At the ML-r2SCAN level, Th3HfC4 (No. 221) shows a K/μ of 1.66. At the ML-r2SCAN level, OPt2 (No. 74) shows a DOS at EF of 0.489 per eV per atom. At the ML-r2SCAN level, AmCu2Ho3O8 (No. 99) (remark: 4f moments left out) shows a spin polarisation at the Fermi level of 97 %. According to ML-r2SCAN, IrScBa3O6 (No. 167) (at 300 K) has a lattice thermal conductivity κL for 100 nm grains of 4.26 W m⁻¹ K⁻¹.